| crystal | symmetry | method | energy spacing of the two uppermost valence bands [eV] |
|---|---|---|---|
| SnBiBS4 | P21, monoclinic | ML-r2SCAN+rVV10 | 0.232 |
| CaV2Ni3Bi2O12 | C2/m | ML-r²SCAN | 0.028 |
| Li2C2 | Immm | ML-r²SCAN | 0.806 |
| BiOs2Ti2Sb | P4/mcc, tetragonal | ML-r²SCAN | 0.008 |